Zn8MgY2 in C2/m by ML-r2SCAN meta-GGA => reflectance at a wavelength of 450 nm 61.5 %
K₃Li₂Cr₃AgO₁₂ in P2₁/c, No. 14 by ML-r2SCAN meta-GGA => glass limit of κ_lat 0.799 W/mK
LaVS₃ in Pmn2₁, No. 31 by ML-r2SCAN meta-GGA => bulk modulus (K) 81 GPa
La₃AgO in Pnma, No. 62 by ML-r2SCAN meta-GGA => volumetric mass density 6.96 g/cm³
MgNiCuGe in F-43m by ML-r2SCAN meta-GGA => 700–1350 nm absorption cross section per volume of a sphere in water in the small-particle limit 10.5 μm²/μm³
Ba₂MgP₂ in Cmc2₁, No. 36 by ML-r²SCAN+rVV10 shifted to the HSE06 gap => estimated energy difference ΔE (absorption onset minus band gap) 0.250 eV
Mn₄Ga₄Ir₃RhW₁₂ in P-31m, No. 162 by ML-r2SCAN meta-GGA => lightness (L*) 79.8
Na₄SrCaSn₂F₁₆ in P-1, No. 2 by ML-r2SCAN meta-GGA => DOS effective mass m*_DOS (holes) 18.2 m₀
amorphous germanium-silicon-selenium (32 at.% Ge, 30 at.% Si and 38 at.% Se) by ML-r²SCAN+rVV10 (remark: a learned potential made the glass) => mean number of nearest neighbours 3.2
CaCu₄Ti₅ in P4/mmm, No. 123 by ML-r2SCAN meta-GGA => reflectance at a wavelength of 633 nm 53.8 %
Ba2Mg2As2O in P63/mmc by ML-r²SCAN+rVV10 => m_n* parallel to the (001) plane 0.29 m₀
Ba₅GeSb₂ in Pnma, No. 62 by ML-r²SCAN+rVV10 => VB1–VB2 splitting 0.001 eV